| compound | symmetry | functional | result |
|---|---|---|---|
| Ag₂InAlTe₄ | I-4, No. 82 | ML-r²SCAN+rVV10 | predicted Eg^dir (with SOC) 0.9 eV |
| Nb₃Ni₃Ti₂ | R32, No. 155 | ML-r²SCAN | ρλ product along the least favorable axis 20 ×10⁻¹⁶ Ω m² |
| RbCO₂F | Pnma, No. 62 | ML-r²SCAN | predicted Eg^dir (with SOC) 5.8 eV |
| Al₃Si₆N₁₁ | P-62m, No. 189 | ML-r²SCAN | ρ_calc 3.0 g/cm3 |
| Mn₃GaNi₆ | P-6m2, No. 187 | ML-r²SCAN | reflectivity (550 nm) 56 % |
| Zr₂ZnGa | P4/mmm, No. 123 | ML-r²SCAN | ρ_calc 7.1 g/cm3 |
| Ta₃CIn | P-6, No. 174 | ML-r²SCAN | mean sound speed 2.9 km/s |
| Sn2Nb2O7 | Cmce | ML-r²SCAN | predicted minimum vertical gap between the valence and conduction bands 1.9 eV |
| Sc₂Pd₃Mg | P-3m1, No. 164 | ML-r²SCAN | ε″ (interband, 1 eV) 18 |
| Gd7TmO12 | I212121 | ML-r²SCAN and HSE06 | maximum thin-film energy harvesting figure of merit 0.0 GPa |
| LaPaN₂Se | I4mm, No. 107 | ML-r²SCAN | predicted energy gap including spin-orbit interaction 1.6 eV |
| Er2Cd2Sn | P42/mnm | ML-r²SCAN | Debye temperature TD 222 K |